Predictions of a model fitted to DFT for possibly hypothetical materials (not simulated directly)

Ba13Ca2MgSc12O37 (space group P-3m1) by ML-r²SCAN => ρ_calc 5.29 g/cm³
Sr2NiIn (space group R3m) by ML-r2SCAN+rVV10 => ρ_calc 4.15 g/cm³
ordered Ge0.4Sn0.6O2 (space group Cmm2) by ML-HSE06 => ρ_calc 6.68 g/cm³
BaLi2SiS4 (space group I-42m) by ML-r2SCAN+rVV10 => ρ_calc 2.92 g/cm³
HoGaO3 (space group P63cm) by ML-r2SCANh => ρ_calc 7.78 g/cm³
K3CeBr6 (space group P2_1/c) by ML-r2SCAN+U => ρ_calc 3.17 g/cm³
NiGeAs (space group P213) by ML-r²SCAN => ρ_calc 7.29 g/cm³
KMgSiAgS4 (space group P-3m1) by ML-r2SCANh => ρ_calc 3.08 g/cm³
Ca2Y12In2Ge3Au3 (space group C2/m) by ML-r²SCAN => ρ_calc 6.10 g/cm³
Y2Mg2Zn3In3H25 (space group P21) by ML-r²SCAN => ρ_calc 3.31 g/cm³
As3PtRh2Au3 (space group P3m1) by ML-r2SCAN+rVV10 => ρ_calc 13.2 g/cm³
KLaSe2 (space group R-3m) by ML-r2SCAN+rVV10 => ρ_calc 4.41 g/cm³
SrCaLa6Bi8Au2 (space group I-43m) by ML-r2SCAN+rVV10 => ρ_calc 8.51 g/cm³
Nb5AlCa2 (space group I4/mcm) by ML-r²SCAN => ρ_calc 5.56 g/cm³
Na3Cu(CO3)(VO4) (space group P2_1/m) by ML-r2SCAN+U => ρ_calc 3.23 g/cm³
Mg2PtZn (space group Cmcm) by ML-r²SCAN => ρ_calc 7.49 g/cm³